Values estimated by a neural network for possibly hypothetical materials (not simulated directly):

the a-Sn0.8Ta0.2O2.1/WSe2 monolayer insulator-semiconductor interface was studied in ML-r²SCAN with hybrid band edges (remark: a learned potential made the glass; this method failed a lab check), where its CBM of the insulator relative to the semiconductor equals -1.43 eV.

the a-Si0.6B0.4O1.8/MoTe2 monolayer insulator-semiconductor interface was studied in ML-r²SCAN with hybrid band edges (remark: a learned potential made the glass; this method failed a lab check), where its CBM of the insulator relative to the semiconductor equals 2.78 eV.

the a-Ga0.9Sc0.1O0.91N0.39/GaN insulator-semiconductor interface was studied in ML-r²SCAN with hybrid band edges (remark: a learned potential made the glass; this method failed a lab check), where its CBM of the insulator relative to the semiconductor equals 0.23 eV.

the a-Lu0.8Ge0.2O1.6/3C-SiC insulator-semiconductor interface was studied in ML-r²SCAN with hybrid band edges (remark: a learned potential made the glass; this method failed a lab check), where its CBM of the insulator relative to the semiconductor equals 2.45 eV.

amorphous La2Be2O5 on GaN was studied in ML-r²SCAN with hybrid band edges (remark: a learned potential made the glass; this method failed a lab check), where its CBM of the insulator relative to the semiconductor equals 1.91 eV.

Within ML-r²SCAN with hybrid band edges, amorphous Ca0.8P0.2O1.11N0.12 on GaN (remark: a learned potential made the glass; this method failed a lab check) is found to have a CBM of the insulator relative to the semiconductor of 1.68 eV.

the a-Al0.7B0.3O1.5/4H-SiC insulator-semiconductor interface was studied in ML-r²SCAN with hybrid band edges (remark: a learned potential made the glass; this method failed a lab check), where its CBM of the insulator relative to the semiconductor equals 1.51 eV.

Within ML-r²SCAN with hybrid band edges, the a-MgTiO3/MoTe2 monolayer insulator-semiconductor interface (remark: a learned potential made the glass; this method failed a lab check) is found to have a CBM of the insulator relative to the semiconductor of 1.25 eV.